## hafnium trisulfide (HfS3) (Cmcm), P_S defect
ML-DFT-HSE06 results
remark: further charges may be stable
(0/1-) level relative to the valence band maximum: 1.16 eV

## BeSiAsP (Cc), Li on Be's site
ML-DFT-HSE06 results
remark: further charges may be stable
(0/1-) level relative to the valence band maximum: 0.05 eV

## BeCdSn2As4 (I-4), Li_Cd defect
ML-DD-RSH-CAM results
remark: further charges may be stable
(0/1-) level relative to the valence band maximum: 0.00 eV

## Cu2HfS2Se (C2/m), N_S defect
ML-DD-RSH-CAM results
remark: further charges may be stable
(0/1-) level relative to the valence band maximum: 0.27 eV

## copper zinc tin sulfide (Cu2ZnSnS4) (I-42m), N_S defect
ML-DFT-HSE06 results
remark: further charges may be stable
(0/1-) level relative to the valence band maximum: 0.46 eV

## BiAsS3 (P21/c), vanadium atom occupying a Bi lattice site
ML-r2SCAN+rVV10 with HSE06 band edges results
remark: further charges may be stable
(0/1-) level relative to the valence band maximum: 1.35 eV

## Th2Se5 (Pbcn), N_Se defect
ML-DFT-HSE06 results
remark: further charges may be stable
(0/1-) level relative to the valence band maximum: 0.00 eV

## BaLa2O4 (Fd-3m), N_O defect
ML-r2SCAN with HSE06 band edges results
remark: further charges may be stable
(0/1-) level relative to the valence band maximum: 2.26 eV

## BaGaF5 (P212121), F_i defect
ML-DFT-HSE06 results
remark: further charges may be stable
(0/1-) level relative to the valence band maximum: 2.70 eV

## BZO (BaZrO3) (R-3c), Co_Zr defect
ML-DFT-HSE06 results
remark: further charges may be stable
(0/1-) level relative to the valence band maximum: 1.04 eV

## Zn2SnSe4 (Imma), Li on Zn's site
ML-r2SCAN with HSE06 band edges results
remark: further charges may be stable
(0/1-) level relative to the valence band maximum: 0.07 eV

## Cu2MgSiTe3S (Cm), Li_Mg defect
ML-DD-RSH-CAM results
remark: further charges may be stable
(0/1-) level relative to the valence band maximum: 0.05 eV